Estimated by a model fitted to DFT

Compound  Symmetry  Case  Theory  Remark  Result
β-Ga2O3  -  one Ge atom in place of a host Ga atom adjacent to a single Nb atom replacing Ga  ML-predicted HSE06  shallow levels aren't counted  position of the +3/+2 level above the VBM 2.48 eV
4H-SiC  P63mc  first-neighbour pair formed by a single Mg atom replacing Si and one Ge atom in place of a host C atom  ML-predicted HSE06  shallow levels aren't counted  0/-1 level relative to the VBM 1.1 eV
cubic BN  -  substitutional Li on the B site and substitutional Y on the B site on neighbouring sites  ML-HSE06  shallow levels aren't counted  location of ε(+1/0) above the valence band edge 0.65 eV
hafnon (HfSiO4)  -  Ga_Si-V_Hf pair  estimated HSE06  shallow levels aren't counted  transition level above valence band (0/-1) 1.49 eV
silicon  -  Zn on Si's site next to interstitial Fe  estimated HSE06  shallow levels aren't counted  +1/0 level, VBM-referenced 0.15 eV
polar orthorhombic HfO2  -  interstitial C next to an extra Mn atom between lattice sites  surrogate HSE06  shallow levels aren't counted  -1/-2 thermodynamic level (from VBM) 4.33 eV
wurtzite AlN  -  Nb at a site normally held by Al as a nearest neighbour of La substituting for Al  ML-predicted HSE06  shallow levels aren't counted  E(+2/+1) − E_VBM 3.04 eV
CaF2  Fm-3m  Ta at a site normally held by Ca with a vacancy on the Ca sublattice as its nearest neighbour  estimated HSE06  shallow levels aren't counted  transition level above valence band (-1/-2) 8.63 eV